Al2Sn8RhAu15 in P-4m2 / ML-r²SCAN / A^U: 1.21
Imm2 SrSi6N8(100) on I-4 Cu2ZnSnS4(100) / ML-r²SCAN+rVV10 / minimum distance across the interface d_min: 1.85 angstrom
Ta2RhC2 in I4/mmm / ML-r²SCAN / reflectivity (633 nm): 50.5 %
As2N in R-3m / ML-r²SCAN / A^U: 9.4